Surrogate-model predictions for materials that may not exist.

At the ML-DFT-r2SCAN level, Cs2Sc2CeS6 (P21/m, #11) shows a r2SCAN-calculated gap in the absence of spin-orbit effects of 1.2 eV.
At the ML-DFT-r2SCAN level, NaMgAgSnSe4 (P21, #4) (at 300 kelvin) shows a tunnelling contribution as a percentage of thermal conductivity of 22.
At the ML-DFT-r2SCAN level, weberite-type cadmium pyroantimonate shows a predicted volume deformation potential of the minimum direct band gap of -7.3 eV.
At the ML-DFT-r2SCAN level, La2Co4SbGe3 (P-6m2, #187) shows a C12 of 61 GPa.
According to ML-DFT-r2SCAN, BaYbSi6N8 (Fddd, #70) has a reflectance (λ = 633 nm) of 12 %.
According to ML-DFT-HSE06, the (0 0 1) face of CsMg2SnS4 (I-42m, #121) (from the bulk band edges) has an E_vac − E_CBM of 1.6 eV.
At the ML-DFT-r2SCAN level, Y2CoAl3 (P63/mmc, #194) shows a speed of sound (transverse waves) of 3.7 km s⁻¹.
According to ML-DFT-r2SCAN, Mn14V7Cr2GaPd7W (Pmmm, #47) has a ⟨ωph⟩ of 177 cm-1.